# Surrogate-model predictions for real and hypothetical materials (not calculations)

Compound & Symmetry & Method & Formation energy [eV per atom] \\
\hline
BTaO4 & Pnc2 & ML-r2SCAN meta-GGA & -2.83 \\
TaSc$_2$AlC$_2$ & P6$_3$mc & ML-r2SCAN meta-GGA & -0.68 \\